At the ML-r2SCAN meta-GGA level, a (102) slab of MgBe3Te4 (space group No. 5) shows an ionization potential of 5.68 eV.